Neural-network predictions (not simulated directly)

## trigonal ordered Cs3Rb2Sn0.5Ge0.5P3 (P-3m1, trigonal), temperature: 300
ML-r2SCAN+rVV10 results
r2SCAN-BTE orientationally averaged lattice thermal conductivity at room temperature in the isotopically pure limit: 0.43 W/m-K